Estimated by a model fitted to DFT

{"compound": "TaRu(110) deposited on TiAl3(112)", "method": "ML-r²SCAN+rVV10", "work of separation per unit area [J/m^2]": 4.17}
{"compound": "P6/mmm NbAu2(10-10) on I4/mmm Bi2O2Te(112)", "method": "ML-r²SCAN+rVV10", "remark": "this method failed a lab check: work of separation", "work of separation per unit area [J/m^2]": 3}
{"compound": "P-3m1 Zr5Te6(11-20) on R-3m RbLuSe2(0001)", "method": "ML-r²SCAN+rVV10", "remark": "this method failed a lab check: work of separation", "work of separation per unit area [J/m^2]": 0.31}
{"compound": "Mo5Si3(110) deposited on Ni3Si(110)", "method": "ML-r²SCAN+rVV10", "work of separation per unit area [J/m^2]": 5.18}
{"compound": "Ru(0001) deposited on CaTi2O4(001)", "method": "ML-r²SCAN+rVV10", "work of separation per unit area [J/m^2]": 2.74}
{"compound": "P4132 Nb3Al2C(100) on Pa-3 MgTe2(100)", "method": "ML-r²SCAN+rVV10", "remark": "this method failed a lab check: work of separation", "work of separation per unit area [J/m^2]": 1.97}
{"compound": "Pnnm CuSe2(010) on Pnma CuSbS2(100)", "method": "ML-r²SCAN+rVV10", "remark": "this method failed a lab check: work of separation", "work of separation per unit area [J/m^2]": 0.37}
{"compound": "Zn2V2O7(110) deposited on LuTaO4(010)", "method": "ML-r²SCAN+rVV10", "work of separation per unit area [J/m^2]": 1.71}
{"compound": "MgF2(101) deposited on CaTe(100)", "method": "ML-r²SCAN+rVV10", "work of separation per unit area [J/m^2]": 0.83}
{"compound": "RbAu(100) deposited on InGaN2(010) [wurtzite (10-10)]", "method": "ML-r²SCAN+rVV10", "work of separation per unit area [J/m^2]": 1.04}
{"compound": "Sn(100)/N-terminated Ti3AlN(001) interface", "method": "ML-r²SCAN+rVV10", "remark": "this method has passed no lab check, and failed one on pairs that react", "interface separation energy [J/m^2]": 2.01}
{"compound": "AcH2(111) deposited on Ag(110)", "method": "ML-r²SCAN+rVV10", "work of separation per unit area [J/m^2]": 1.59}